Values estimated by a neural network for possibly hypothetical materials

Ni6CuZn5 (space group Immm) was studied in ML-r²SCAN, where its Drude plasma energy ħΩ_p equals 5.36 eV.

Within ML-r²SCAN, CaMg4In4Cu2Pd9 (space group P4/mmm) is found to have a Drude plasma energy ħΩ_p of 6.17 eV.

Within ML-r²SCAN, Ce3Sc3Sb3Pt4Rh3 (space group Pnma) is found to have a Drude plasma energy ħΩ_p of 1.46 eV.

Within ML-r²SCAN, Au2MnAlSe4 (space group I-42m) is found to have a Drude plasma energy ħΩ_p of 1.94 eV.

Sr5LaSe6 (space group C2/m) was studied in ML-r²SCAN+rVV10, where its Drude plasma energy ħΩ_p equals 2.39 eV.

Within ML-r²SCAN, Mg3ZnAu4 (space group C2/m) is found to have a Drude plasma energy ħΩ_p of 7.75 eV.

Rb2CuCaS4 (space group Fddd) was studied in ML-r²SCAN+rVV10, where its Drude plasma energy ħΩ_p equals 1.48 eV.

Zr3Ir2CuZnGa2 (space group Amm2) was studied in ML-r²SCAN, where its Drude plasma energy ħΩ_p equals 3.30 eV.